Surrogate-model predictions

Formula  Method  Remark  Result
Nb3B4(001) (Immm) covered by CoSi2(110) (Fm-3m)  ML-estimated r2SCAN+rVV10  -  ideal work of separation (W_sep) 4.1 J/m²
BaAgP(11-20) (P6_3/mmc) covered by Co(0001) (P6_3/mmc)  ML-estimated r2SCAN+rVV10  this method failed a lab check: work of separation  ideal work of separation (W_sep) 2.2 J/m²
Im-3m Mo(111) on I4/mmm VNi3(101)  ML-estimated r2SCAN+rVV10  -  ideal work of separation (W_sep) 5.7 J/m²
Bi2TeO6(010) (Cmce) covered by Pb(100) (Fm-3m)  ML-estimated r2SCAN+rVV10  this method failed a lab check: work of separation  ideal work of separation (W_sep) 0.9 J/m²
LaAlO3(01-12) (R-3c) covered by BiGaO3(001) (Pcca)  ML-estimated r2SCAN+rVV10  -  ideal work of separation (W_sep) 1.6 J/m²
I41/amd Mo2N(001) on P42/mnm CrO2(100)  ML-estimated r2SCAN+rVV10  -  ideal work of separation (W_sep) 2.8 J/m²
CaH2(001) (Pnma) covered by ScSi(010) (Cmcm)  ML-estimated r2SCAN+rVV10  this method failed a lab check: work of separation  ideal work of separation (W_sep) 1.2 J/m²
TaS3(10-1) (P2_1/m) covered by NbIr(101) (P4/mmm)  ML-estimated r2SCAN+rVV10  -  ideal work of separation (W_sep) 1.7 J/m²
Th(110) (Fm-3m) covered by TiSi(110) (Pnma)  ML-estimated r2SCAN+rVV10  -  ideal work of separation (W_sep) 2.7 J/m²
BaNbO3(110) (Pm-3m) covered by PtSi(011) (Pnma)  ML-estimated r2SCAN+rVV10  -  ideal work of separation (W_sep) 1.6 J/m²
NdSb(100) (Fm-3m) covered by Ti8C5(0001) (R-3m)  ML-estimated r2SCAN+rVV10  -  ideal work of separation (W_sep) 2.3 J/m²
Y2BiO2(103) (I4/mmm) covered by Ti(10-11) (P6_3/mmc)  ML-estimated r2SCAN+rVV10  -  ideal work of separation (W_sep) 2.5 J/m²
Re(0001)–PdSi(111) (MnP type) interface  ML-estimated r2SCAN+rVV10  this method has passed no lab check, and failed one on pairs that react  separation work 3.9 J/m²
I41/amd Sn(110) on Pm-3m Mg3NF3(100)  ML-estimated r2SCAN+rVV10  this method failed a lab check: work of separation  ideal work of separation (W_sep) 0.5 J/m²
Pt2Si(101) (I4/mmm) covered by La2BiO2(101) (I4/mmm)  ML-estimated r2SCAN+rVV10  -  ideal work of separation (W_sep) 1.8 J/m²
I41md NbAs(001) on Fm-3m KBr(100)  ML-estimated r2SCAN+rVV10  this method failed a lab check: work of separation  ideal work of separation (W_sep) 0.6 J/m²
CoAl(100) (Pm-3m) covered by NiAs(10-10) (P6_3/mmc)  ML-estimated r2SCAN+rVV10  -  ideal work of separation (W_sep) 3.7 J/m²
I-42m V3S(110) on I41md NbP(001)  ML-estimated r2SCAN+rVV10  -  ideal work of separation (W_sep) 3.8 J/m²
LaGa2(0001) (P6/mmm) covered by TiN(100) (Fm-3m)  ML-estimated r2SCAN+rVV10  -  ideal work of separation (W_sep) 1.5 J/m²
RuAl(100) (Pm-3m) covered by Ti2AlC(0001) (P6_3/mmc)  ML-estimated r2SCAN+rVV10  -  ideal work of separation (W_sep) 5.8 J/m²
BaO(100) (Fm-3m) covered by PdCoO2(0001) (R-3m)  ML-estimated r2SCAN+rVV10  this method failed a lab check: work of separation  ideal work of separation (W_sep) 1.7 J/m²
P63/mcm Zr5Si3(10-10) on I-42d AgInS2(110)  ML-estimated r2SCAN+rVV10  this method failed a lab check: work of separation  ideal work of separation (W_sep) 2.7 J/m²
HfGe2(010) (Cmcm) covered by Ni(100) (Fm-3m)  ML-estimated r2SCAN+rVV10  -  ideal work of separation (W_sep) 3.9 J/m²
RhF3(01-12) (R-3c) covered by CaMg2Bi2(0001) (P-3m1)  ML-estimated r2SCAN+rVV10  -  ideal work of separation (W_sep) 2.2 J/m²
V(110)–ZnO(10−10) (wurtzite type) interface  ML-estimated r2SCAN+rVV10  this method failed a lab check: a work of adhesion's change between two substrates  separation work 2.7 J/m²
RuP2(101) (Pnnm) covered by HoTe(100) (Fm-3m)  ML-estimated r2SCAN+rVV10  this method failed a lab check: work of separation  ideal work of separation (W_sep) 1.9 J/m²
KI(100) (Fm-3m) covered by TiC(100) (Fm-3m)  ML-estimated r2SCAN+rVV10  this method failed a lab check: work of separation  ideal work of separation (W_sep) 0.3 J/m²
YCu5(0001) (P6/mmm) covered by Cu2SnTe3(010) (Imm2)  ML-estimated r2SCAN+rVV10  -  ideal work of separation (W_sep) 1.7 J/m²
TcP3(100) (Pnma) covered by ScAlO3(110) (Pnma)  ML-estimated r2SCAN+rVV10  -  ideal work of separation (W_sep) 1.2 J/m²
InTaO4(010) (P2/c) covered by NiGe(001) (Pnma)  ML-estimated r2SCAN+rVV10  this method failed a lab check: work of separation  ideal work of separation (W_sep) 1.2 J/m²
KCuO2(010) (Cmcm) covered by BeO(10-10) (P6_3mc)  ML-estimated r2SCAN+rVV10  -  ideal work of separation (W_sep) 0.4 J/m²
BaBiO3(111) (C2/m) covered by CsF(110) (Fm-3m)  ML-estimated r2SCAN+rVV10  -  ideal work of separation (W_sep) 0.9 J/m²